{"formula": "YRh2 on Si(111)", "xc": "ML-r2SCAN with HSE06 band edges", "remark": "this method failed a lab check", "n-type SBH [eV]": 0.5}
{"formula": "interface between Zr3Si2 and AlGaAs2(001)", "xc": "ML-r2SCAN with HSE06 band edges", "remark": "this method failed a lab check", "n-type SBH [eV]": 0.8}
{"formula": "interface between YPt3 and ZnO(0001)", "xc": "ML-r2SCAN with HSE06 band edges", "remark": "this method failed a lab check", "n-type SBH [eV]": -0.3}
{"formula": "interface between Ca5Au3 and ZnO(000-1)", "xc": "ML-r2SCAN with HSE06 band edges", "remark": "this method failed a lab check", "n-type SBH [eV]": -0.1}
{"formula": "interface between V3Pt and AlN(000-1)", "xc": "ML-r2SCAN with HSE06 band edges", "remark": "this method failed a lab check", "n-type SBH [eV]": 2.3}
{"formula": "CuS on F-terminated diamond(111)", "xc": "ML-r2SCAN with HSE06 band edges", "remark": "this method failed a lab check", "n-type SBH [eV]": 1.3}
{"formula": "interface between FeGe and N-terminated diamond(001)", "xc": "ML-r2SCAN with HSE06 band edges", "remark": "this method failed a lab check", "n-type SBH [eV]": 3.1}
{"formula": "interface between Pd5In3 and AlGaN2(0001)", "xc": "ML-r2SCAN with HSE06 band edges", "remark": "this method failed a lab check", "n-type SBH [eV]": 1.8}
{"formula": "interface between Pt2Ga3 and Ge(001)", "xc": "ML-r2SCAN with HSE06 band edges", "remark": "this method failed a lab check", "n-type SBH [eV]": 0.7}
{"formula": "interface between YIn3 and AlGaSb2(001)", "xc": "ML-r2SCAN with HSE06 band edges", "remark": "this method failed a lab check", "n-type SBH [eV]": 0.2}
{"formula": "interface between TiN and Si(001), with C segregation", "xc": "ML-r2SCAN with HSE06 band edges", "remark": "this method failed a lab check", "n-type SBH [eV]": 0.6}
{"formula": "interface between HfGe and GaP(001)", "xc": "ML-r2SCAN with HSE06 band edges", "remark": "this method failed a lab check", "n-type SBH [eV]": 1.0}
{"formula": "VNi2Ga on AlGaN2(0001)", "xc": "ML-r2SCAN with HSE06 band edges", "remark": "this method failed a lab check", "n-type SBH [eV]": 1.5}
{"formula": "interface between NbCrN and N-terminated diamond(110)", "xc": "ML-r2SCAN with HSE06 band edges", "remark": "this method failed a lab check", "n-type SBH [eV]": 2.6}
{"formula": "interface between W2B and In2AsP(110)", "xc": "ML-r2SCAN with HSE06 band edges", "remark": "this method failed a lab check", "n-type SBH [eV]": -0.2}
{"formula": "interface between Hf2Ga and InAlAs2(001)", "xc": "ML-r2SCAN with HSE06 band edges", "remark": "this method failed a lab check", "n-type SBH [eV]": 0.5}